ML-r²SCAN with HSE06 band edges gives the Ge (111)/YCu2 interface (remark: this method failed a lab check) an electron barrier of 0.35 eV.
ML-r²SCAN with HSE06 band edges predicts that the Si (100)/Sc5Si3 interface, with Y segregation (remark: this method failed a lab check) has an electron barrier of 0.14 eV.
ML-r²SCAN with HSE06 band edges predicts that the Si (111)/TiAl3 interface (remark: this method failed a lab check) has an electron barrier of 0.42 eV.
ML-r²SCAN with HSE06 band edges gives the InP (100)/CuTe interface (remark: this method failed a lab check) an electron barrier of 0.39 eV.
ML-r²SCAN with HSE06 band edges predicts that the Si (100)/Re2P interface, with Sr segregation (remark: this method failed a lab check) has an electron barrier of 0.29 eV.
ML-r²SCAN with HSE06 band edges gives the 3C-SiC (100)/Rh2P interface (remark: this method failed a lab check) an electron barrier of 0.62 eV.
ML-r²SCAN with HSE06 band edges gives the 6H-SiC (0001)/MoNi4 interface (remark: this method failed a lab check) an electron barrier of 1.31 eV.
ML-r²SCAN with HSE06 band edges predicts that HfRu on BeTe(110) (remark: this method failed a lab check) has an electron barrier of 1.50 eV.